Estimates from a network trained on simulations for real and hypothetical materials:

ML-r²SCAN+SOC predicts that C₇H₇NO₅U (No. 2) has a linear-in-k valence-band spin-splitting parameter of 0.0000 eV Å.
ML-r²SCAN+SOC gives the cesium lithium potassium chloride CsLiKCl₃ (No. 63) a linear-in-k valence-band spin-splitting parameter of 0.0000 eV Å.
ML-r²SCAN+SOC gives Li₂K₃ClO₆ (No. 12) a linear-in-k valence-band spin-splitting parameter of 0.0000 eV Å.
ML-r²SCAN+SOC predicts that the cesium barium protactinium oxide CsBaPaO₄ (No. 107) has a linear-in-k valence-band spin-splitting parameter of 0.2592 eV Å.
ML-r²SCAN+SOC predicts that K8Ba8Lu7InSe24 (P4/mmm) has a linear-in-k valence-band spin-splitting parameter of 0.0000 eV Å.
ML-r²SCAN+SOC gives Sn2GeF8 (C2/m) a linear-in-k valence-band spin-splitting parameter of 0.0000 eV Å.
ML-r²SCAN+SOC gives Ti9SnO20 (C2/m) a linear-in-k valence-band spin-splitting parameter of 0.0000 eV Å.
ML-r²SCAN+SOC predicts that Cu₅SbS₄ (No. 36) has a linear-in-k valence-band spin-splitting parameter of 0.1330 eV Å.
ML-r²SCAN+SOC predicts that MoCs₂O₂S₂ (No. 15) has a linear-in-k valence-band spin-splitting parameter of 0.0000 eV Å.
ML-r²SCAN+SOC gives Bi₂CuRb₂Br₂F₃ (No. 15) a linear-in-k valence-band spin-splitting parameter of 0.0000 eV Å.
ML-r²SCAN+SOC predicts that the magnesium rhodium scandium telluride MgRhScTe₃ (No. 4) has a linear-in-k valence-band spin-splitting parameter of 0.2926 eV Å.
ML-r²SCAN+SOC gives the copper rhodium tin sulfide CuRhSnS₄ (No. 91) a linear-in-k valence-band spin-splitting parameter of 0.0712 eV Å.
ML-r²SCAN+SOC predicts that C₁₂H₃₆AlCl₃O₆S₆ (No. 148) has a linear-in-k valence-band spin-splitting parameter of 0.0000 eV Å.
ML-r²SCAN+SOC predicts that RbNa2As (Fm-3m) has a linear-in-k valence-band spin-splitting parameter of 0.0000 eV Å.
ML-r²SCAN+SOC predicts that CsI₂Cl₅ (No. 4) has a linear-in-k valence-band spin-splitting parameter of 0.1721 eV Å.
ML-r²SCAN+SOC gives AgCdZnTl₂LiTe₄ (No. 2) a linear-in-k valence-band spin-splitting parameter of 0.0001 eV Å.
ML-r²SCAN+SOC predicts that SrAgTeF (P4/nmm) has a linear-in-k valence-band spin-splitting parameter of 0.0000 eV Å.
ML-r²SCAN+SOC predicts that alpha-gallium germanium telluride has a linear-in-k valence-band spin-splitting parameter of 0.0000 eV Å.
ML-r²SCAN+SOC predicts that RaTiP₂O₈ (No. 12) has a linear-in-k valence-band spin-splitting parameter of 0.0000 eV Å.
ML-r²SCAN+SOC gives the potassium yttrium scandium selenide K₃YSc₂Se₆ (No. 12) a linear-in-k valence-band spin-splitting parameter of 0.0000 eV Å.
ML-r²SCAN+SOC predicts that RbLi₂Ga₂B₃O₉ (No. 13) has a linear-in-k valence-band spin-splitting parameter of 0.0000 eV Å.
ML-r²SCAN+SOC gives Sc₅Na₂SbTeS₉ (No. 70) a linear-in-k valence-band spin-splitting parameter of 0.0000 eV Å.
ML-r²SCAN+SOC gives the silver strontium chloride Ag₄SrCl₆ (No. 63) a linear-in-k valence-band spin-splitting parameter of 0.0000 eV Å.
ML-r²SCAN+SOC gives BaGeO₂ (No. 14) a linear-in-k valence-band spin-splitting parameter of 0.0000 eV Å.